Re: ML-estimated band gap of PdRb2I4
It's 0.69 eV. Re: ML-estimated formation enthalpy of Ga5B2
It's -0.08 eV/atom.